Surrogate-model predictions

With ML-predicted r2SCAN, we obtain for the In interstitial carrying total charge +3 in HfO2 (monoclinic) a migration barrier of 2.36 eV. Calculations on the nearest-neighbour pair of Sn at a site normally held by Si and interstitial O in zinc-blende SiC with estimated HSE06 (remark: shallow levels aren't counted) yield a +1/0 charge-state transition energy above the VBM of 0.3 eV. With ML-estimated HSE06, we obtain for the Y_Ga-N_i complex in β-Ga2O3 (remark: shallow levels aren't counted) a E(+2/+1) − E_VBM of 1.25 eV. Calculations on the Co interstitial next to the Mg_Zr substitutional defect in monoclinic ZrO2 with surrogate HSE06 (remark: shallow levels aren't counted) yield a (+1/0) level measured from the valence band maximum of 1.83 eV. With surrogate r2SCAN, we obtain for Bi interstitial carrying total charge +1 in Al2O3 (R-3c) (corundum) a migration enthalpy of 1.82 eV. Calculations on the 1NN complex of a single Al atom replacing N with the B-on-Al substitution in wurtzite AlN with ML-estimated HSE06 yield a binding energy with pair and constituents neutral of 2.09 eV.